The numbers that follow are not calculations or measurements: all are machine-learned estimates of what the specified method would give. Some random noise has been added.

If you need the segregation energy (energy change on moving the dopant from inside the semiconductor to its most stable interface site) for the Pb (fcc)/Ge(001) interface with Sn at a site normally held by Ge (remark: an idealized interface), ML-predicted r2SCAN gives -0.3 eV.
Next is In substituting for Ge at the interface between Mo3Ge (A15) and Ge(111) (remark: an idealized interface), where ML-predicted r2SCAN puts the segregation energy (final minus initial energy as the dopant leaves the semiconductor interior for the best interface site) at -0.66 eV.
Based on ML-predicted HSE06, the defect-pair binding energy (all species neutral, positive for attraction) for a pair of adjacent defects in zinc-blende CdTe comprising substitutional Fe on the Cd site and P occupying one Te site is estimated at 1.70 eV.
Within ML-predicted HSE06, the incremental interstitial binding energy for a dopant-vacancy complex of composition Ge3V in silicon with an interstitial Pt atom attached (remark: all defects neutral) comes to about 4.4 eV.
The entry for the AlSi2V complex in Ge (Fd-3m) records the ML-predicted HSE06 total association energy (energy released when the vacancy and all dopants come together, all species neutral) as about 1.01 eV.
The relaxed separation work (lower of the values for leaving the impurity on the film or on the substrate) for Ti-ended tetragonal perovskite-type PbTiO3(100) coated with Au(111), with 1.5 atoms of S per square nanometre at the boundary (remark: this method failed a lab check: a work of adhesion's change between two substrates), according to ML-predicted r2SCAN+rVV10, is 0.5 J/m2.
For a single Ti interstitial in the first coordination shell of interstitial W in AlN (remark: all defects neutral), we find the ML-predicted HSE06 pairwise binding energy to be 2.43 eV.
Method: ML-predicted HSE06; property: pair stabilization energy (energy saved by combining two neutral defects into a neutral complex); structure: a complex of an extra Nb atom between lattice sites and one Mn atom in place of a host Si atom at nearest-neighbour separation in Si; value: about 2.6 eV.
Method: ML-predicted HSE06; property: binding energy (energy released when two neutral defects form a neutral pair); structure: Be on the Si sublattice directly beside a single vacancy in Si (Fd-3m); value: 1.63 eV.
